# Predictions of a model fitted to DFT for possibly hypothetical materials (not simulated directly)

ML-r²SCAN + spin-orbit coupling run on Cs3CdGe2Cl9 in P-3m1 finished: conduction band spin-splitting energy = 0.0 meV
ML-r²SCAN + spin-orbit coupling run on Ca2GaNbS6 in I4/m finished: conduction band spin-splitting energy = 0.0 meV
ML-r²SCAN + spin-orbit coupling run on NaMn2AgSe2F2 in C2/m finished: conduction band spin-splitting energy = 0.0 meV
ML-r²SCAN + spin-orbit coupling run on CaLiLaSeS2 in Cmcm finished: conduction band spin-splitting energy = 0.0 meV
ML-r²SCAN + spin-orbit coupling run on NaCNH2Sn2 in I-42d finished: conduction band spin-splitting energy = 0.0 meV
ML-r²SCAN + spin-orbit coupling run on NaAgXeO2 in P21/c finished: conduction band spin-splitting energy = 0.0 meV
ML-r²SCAN + spin-orbit coupling run on K2SrGeBr6 in Fm-3m finished: conduction band spin-splitting energy = 0.0 meV
ML-r²SCAN + spin-orbit coupling run on Sr2InF7 in Pnma finished: conduction band spin-splitting energy = 0.0 meV
ML-r²SCAN + spin-orbit coupling run on Si18H33N3Ba5 in P1 finished: conduction band spin-splitting energy = 0.2 meV
ML-r²SCAN + spin-orbit coupling run on Ra4CaZr5O15 in I-42m finished: conduction band spin-splitting energy = 0.0 meV
ML-r²SCAN + spin-orbit coupling run on Cs2GeI2Br4 in P21/c finished: conduction band spin-splitting energy = 0.0 meV
ML-r²SCAN + spin-orbit coupling run on GeSeS3 in P21/c finished: conduction band spin-splitting energy = 0.0 meV
ML-r²SCAN + spin-orbit coupling run on Cs2KTl3Br6 in C2/m finished: conduction band spin-splitting energy = 0.0 meV
ML-r²SCAN + spin-orbit coupling run on Cd2Ga2P2Se4S11 in Aea2 finished: conduction band spin-splitting energy = 0.1 meV
ML-r²SCAN + spin-orbit coupling run on K4Mg2OSe3 in Cm finished: conduction band spin-splitting energy = 0.0 meV
ML-r²SCAN + spin-orbit coupling run on LiMgTlF6 in P42nm finished: conduction band spin-splitting energy = 0.0 meV
ML-r²SCAN + spin-orbit coupling run on Fr2TlSbBr6 in P1 finished: conduction band spin-splitting energy = 44.2 meV
ML-r²SCAN + spin-orbit coupling run on C26H26N2O3Se in P1 finished: conduction band spin-splitting energy = 0.0 meV
ML-r²SCAN + spin-orbit coupling run on SrReH9 in P63/mmc finished: conduction band spin-splitting energy = 0.0 meV
ML-r²SCAN + spin-orbit coupling run on MgPSe2Hg in C2/m finished: conduction band spin-splitting energy = 0.0 meV
ML-r²SCAN + spin-orbit coupling run on V2Ni3S8 in Pbam finished: conduction band spin-splitting energy = 0.0 meV
ML-r²SCAN + spin-orbit coupling run on Na5Ca3InP10 in P63mc finished: conduction band spin-splitting energy = 0.0 meV
ML-r²SCAN + spin-orbit coupling run on LiBrO3 in P21 finished: conduction band spin-splitting energy = 26.7 meV
ML-r²SCAN + spin-orbit coupling run on AgCd3PSe6 in Cc finished: conduction band spin-splitting energy = 0.0 meV